Neural-network predictions for known or invented materials (not simulated directly)

ML-r2SCANh run on Lu4Si2O7Te3 [I4_1/amd] finished: ion-clamped dielectric constant = 5.5
ML-r2SCAN run on BaMg(O2)2 [P4/mmm] finished: ion-clamped dielectric constant = 3.3
ML-HSE06 run on NdNbS4 [C2/c] finished: ion-clamped dielectric constant = 7.3
ML-r2SCAN and r2SCAN+rVV10 run on MoS3 [Pc] finished: ion-clamped dielectric constant = 9
ML-r2SCAN run on BaYCuTe3 [Cmcm] finished: optical dielectric constant calculated with r2SCAN = 8
ML-r2SCAN run on Li5MgZnAs3 [P3m1] finished: optical dielectric constant calculated with r2SCAN = 8.0
ML-r2SCAN run on Tm3CuRhS7 [P2_1] finished: ion-clamped dielectric constant = 10
ML-HSE06 run on Li2FeScO4 [Imma] finished: ion-clamped dielectric constant = 4.1
ML-HSE06 run on RbTeF5 [Pnma] finished: ion-clamped dielectric constant = 2.1
ML-r2SCANh run on Sn16Pt16Pb2S19 [R3] finished: ion-clamped dielectric constant = 16
ML-HSE06 run on SrMg5P4 [P-3m1] finished: ion-clamped dielectric constant = 7.2
ML-r2SCAN run on Cd2Be3Te5 [P21] finished: optical dielectric constant calculated with r2SCAN = 7.2
ML-r2SCAN run on BaZnInSbS2 [Cm] finished: optical dielectric constant calculated with r2SCAN = 7.6
ML-PBEsol+U run on SrHfZrO5 [Pc] finished: ion-clamped dielectric constant = 4.4
ML-r2SCAN+U and HSE06 run on InReO4 [P2_1/c] finished: ion-clamped dielectric constant = 6.3
ML-HSE06 run on CdMgSe2 [I4/mcm] finished: ion-clamped dielectric constant = 5.3
ML-HSE06 run on BaAg2Sn4Te3Se3S [P1] finished: ion-clamped dielectric constant = 11
ML-HSE06 run on GaCrO4 [C2/m] finished: ion-clamped dielectric constant = 4.5
ML-HSE06 run on Sm2Fe(SO4)2(TeO3)2 [P-1] finished: ion-clamped dielectric constant = 3.2
ML-r2SCAN+U and HSE06 run on RbCrP2O7 [P21/c] finished: ion-clamped dielectric constant = 2.8
ML-r2SCAN run on CaZrO3 [Pnma] finished: ion-clamped dielectric constant = 4.3
ML-r2SCAN run on BaHfPbO5 [C2/c] finished: ion-clamped dielectric constant = 4.4
ML-r2SCANh run on Bi2Si3O9 [P63/m] finished: ion-clamped dielectric constant = 3.2
ML-r2SCAN run on Mg4SnAs2Se3 [I-4m2] finished: optical dielectric constant calculated with r2SCAN = 6.0